Estimates from a network trained on simulations (not calculations)

ML-DFT (r2SCAN) run on Ba3SeO6 (space group Cm) finished: effective mass of holes = 4.4 m_e
ML-DFT (r2SCAN) run on Ba3Au2Al2 (space group Immm) finished: ħω_p = 2.83 eV
ML-DFT (r2SCAN) run on ZnMg2Te3 (space group P63mc), (11-20) surface finished: valence band maximum below the vacuum level = 5.90 eV
ML-r2SCAN+rVV10 with HSE06 band edges run on AgAl5Se8 (space group F-43m), V(Al), growth conditions giving the lowest defect formation energy (remark: further charges may be stable) finished: defect formation energy E^f for a mid-gap Fermi level = 0.47 eV